A: Na2W3SeS12 has an ML-estimated linear thermal expansion coefficient of 25.4 10⁻⁶/K.